Crystal  Theory  Remark  Elastic modulus [GPa]
glassy Hf0.8Lu0.1La0.1OxNy (N/(N+O) = 0.5)  ML-r²SCAN+rVV10  a learned potential made the glass  146